Calculated results with some random noise added

Si3N4 in P63/m, vacancy-mediated carbon diffusion, β-phase, on N's site, paired with a vacancy of N, charge 0; approximate HSE06 (remark: In r2SCAN a form with the empty site further from the guest, or the host further rearranged, lies up to 0.4 eV below the lowest compact form; The program warned of excitonic_instability at the lowest form or on the highest hop, so an electronic state may not be the lowest; At the highest saddle the closed shell isn't the lowest electronic state); hopping barrier for long-range diffusion (at least along [0 0 1]): 5.3 eV
SnO2, interstitially diffusing W with charge +6, rutile; approximate r2SCAN (remark: r2SCAN's barrier changed by -0.32 eV from the smaller supercell to the larger, so it may not be converged in the cell's size; In r2SCAN another form that isn't compact lies up to 0.2 eV below the one that the barrier counts from; The lowest form's or the saddle's largest moves, in the smaller cell and then in HSE06, add up to over 0.8 Å, so HSE06's value is less sure); activation energy for migration (within the (0 0 1) plane): 1.14 eV